YbGa2N2 (P63/mmc); ML-r²SCAN; shear elastic modulus 95 GPa
Ca2Lu4MnSi4O18 (P-1); ML-HSE; predicted energy gap 3.37 eV
Ca4Ag3Sn (Pmm2), pair of Ag_Sn and Sn_Ag antisite defects, charge: 0; ML-r²SCAN; defect formation energy E_form of a closely spaced antisite pair 0.11 eV
a-Sn0.9Hf0.1O2/GaN stack; ML-r2SCAN with hybrid band edges (remark: a learned potential made the glass; this method failed a lab check); CBO (Sn0.9Hf0.1O2 minus GaN) -1.00 eV
Ti3Al/a-HfSiO4; ML-r²SCAN (remark: a learned potential made the glass; this method failed a lab check); effective work function 3.94 eV
BaY4Ge5 (Cmcm); ML-r²SCAN; E_f -0.87 eV atom⁻¹
GdAlO3(100) (Pnma)/Mg(0001) (P63/mmc), fit 2; ML-r2SCAN+rVV10 (remark: this method failed a lab check); separation work 1.19 J/m²
tungsten(IV) sulfide (P63/mmc), substitutional Si impurity at the W site (SiW); an ML model of the study of a defect (r2SCAN+rVV10, against HSE06's band edges) (remark: further charges may be stable); ΔHf of the defect at EF = E_VBM + Eg/2 in its most favorable growth limit 2.33 eV
Sr2AgGe (P21/m), (001) facet; ML-r²SCAN; work function φ 2.20 eV
ZnCdS (Zn fraction 0.5)/In0.125Al0.625Ga0.25As heterostructure, (001) orientation, at the in-plane lattice constant of InP; ML-HSE06 + SOC (remark: this method failed a lab check); Ec(In0.125Al0.625Ga0.25As) - Ec(Zn0.5Cd0.5S) 0.50 eV
AlZnGa2 (P4/mmm), (111) surface; ML-GGA-PBEsol; surface energy σ 0.66 J/m²
Mg2Zn3Co15 (P63/mmc); ML-r²SCAN; bulk elastic modulus 154 GPa
Sr10As2S7 (Ama2), S vacancy (VS), under the most favorable growth conditions for the defect; ML-r2SCAN with HSE06 band edges (remark: further charges may be stable); defect formation energy E^f for a mid-gap Fermi level 0.38 eV
Cu(111)/antimonene monolayer; ML-r2SCAN+rVV10 with HSE06 band edges (remark: this method failed a lab check); n-type Schottky barrier height 0.69 eV
BaMg2Sb2 (P-3m1), substitutional Se impurity at the Sb site (SeSb), under the most favorable growth conditions for the defect; ML-r2SCAN+rVV10 with HSE06 band edges (remark: further charges may be stable); defect formation energy E^f for a mid-gap Fermi level 0.30 eV
Hf3AgSnGeIr2 (Fm-3m); ML-r²SCAN; bulk elastic modulus 165 GPa
Zn3Al2Te6 (R3); ML-r²SCAN; predicted energy gap 2.05 eV
Fe3PtAs4 (Pm); ML-r²SCAN; intraband plasma frequency 2.22 eV
MnZnTeS (P-1), interstitial Zn; ML-r2SCAN+rVV10 with HSE06 band edges (remark: further charges may be stable); (+1/0) defect level above the top of the valence band 1.33 eV
Hf4O11 (P21/c); ML-HSE; predicted energy gap 4.42 eV
LiPrGe2 (Pnma); ML-r²SCAN; bulk elastic modulus 61 GPa
TiSi2(010) (Fddd) deposited on SrO(100) (Fm-3m); ML-r2SCAN+rVV10 with HSE06 band edges (remark: this method failed a lab check); n-type Schottky barrier height 1.18 eV
BaY2SnSe6 (I4/mcm); ML-r²SCAN; predicted energy gap 0.57 eV
GeVSe3 (P-1); ML-HSE; predicted energy gap 1.47 eV
ordered Ga1.75Al0.25O3 (P-1), substitutional Rh impurity at the Ga site (RhGa); ML-r2SCAN with HSE06 band edges (remark: further charges may be stable); acceptor ionization energy (0/-1) 4.18 eV
Ru2MoPd (P4/mmm); ML-r²SCAN; predicted energy gap 0.00 eV
BaSrNb2Sb2O12 (P-1); ML-r2SCAN, quasi-harmonic to first order; r²SCAN orientation-averaged coefficient of linear thermal expansion at room temperature 7.0 10⁻⁶/K
amorphous B42Al30Ta28 oxynitride with 6% N; ML-r2SCAN+rVV10 (remark: a learned potential made the glass); mass density 4.45 g/cm³
BAs(100) (F-43m)/Li2Te(110) (Fm-3m); ML-r2SCAN+rVV10 with HSE06 band edges; Ev(BAs) - Ev(Li2Te) 1.51 eV
ordered Ba0.125Ca0.875AcInTiO6 (F-43m); ML-PBE0 (remark: without LO-TO splitting); highest Γ-point phonon frequency 777 cm-1
amorphous 31Y2O3-24Al2O3-45SiO2 (mol%); ML-r²SCAN (remark: a learned potential made the glass); predicted band gap including tail states 4.50 eV
Nb(110) on BN(0001) (layered boron nitride structure); ML-r2SCAN+rVV10 (remark: this method failed a lab check); ideal work of separation (W_sep) 0.65 J/m²